Output of a DFT surrogate for real and hypothetical materials:

formula, functional, remark, predicted band gap energy by the Tauc method [eV]
amorphous Ti54Nb46 oxide, ML-r2SCAN with HSE06's shift, a learned potential made the glass; this method failed a lab check, 4.06